Q: What does ML-r²SCAN+U give for Sr2Mo3O8 (Cm, #8)?
A: The hole effective mass mh* is 5.6 mₑ.

Q: What does ML-r²SCAN+rVV10 give for Au2SeBr2 (P-1, #2)?
A: The hole effective mass mh* is 0.57 mₑ.

Q: What does ML-r²SCAN+rVV10 give for C16H6O8Al2 (C2/m)?
A: The hole effective mass mh* is 6.0 mₑ.

Q: What does ML-r²SCAN+rVV10 give for CsInPbWCl12 (P-3m1, #164)?
A: The hole effective mass mh* is 7.3 mₑ.

Q: What does ML-r²SCAN+rVV10 give for Se16H20CoO10 (P-1, #2)?
A: The hole effective mass mh* is 6.7 mₑ.

Task: estimate the ML-r2SCAN meta-GGA result for Cs2BaNb2O7 (C2, #5).
Answer: hole effective mass mh* 3.5 mₑ

Q: What does ML-r2SCAN meta-GGA give for Ca3YRhO6 (R-3c, #167)?
A: The hole effective mass mh* is 3.6 mₑ.

Q: What does ML-r2SCAN meta-GGA give for TiTe2O6 (C2/c)?
A: The hole effective mass mh* is 2.13 mₑ.

Q: What does ML-r²SCAN+rVV10 give for VSb2Te4 (R-3m, #166)?
A: The hole effective mass mh* is 1.28 mₑ.

Q: What does ML-r2SCAN meta-GGA give for Rb2Ni2CoS4 (Fmmm, #69)?
A: The hole effective mass mh* is 5.0 mₑ.

Q: What does ML-r2SCAN meta-GGA give for CaCeNa2F8 (Pmmm, #47)?
A: The hole effective mass mh* is 4.9 mₑ.

Task: estimate the ML-r²SCAN+U result for LiScPdCl6 (P-31c).
Answer: hole effective mass mh* 5.1 mₑ

Q: What does ML-r²SCAN+rVV10 give for C12Sr12AgNa5N2O22S4 (P-1)?
A: The hole effective mass mh* is 8.2 mₑ.

Q: What does ML-r²SCAN+rVV10 give for As2Ru2S9 (I-43m, #217)?
A: The hole effective mass mh* is 2.90 mₑ.

Task: estimate the ML-r²SCAN+U result for Co7(TeO3)4Br6 (R-3m, #166).
Answer: hole effective mass mh* 6.5 mₑ

Task: estimate the ML-r²SCAN+rVV10 result for Si2H8CaCl2N4Te2 (C2, #5).
Answer: hole effective mass mh* 1.92 mₑ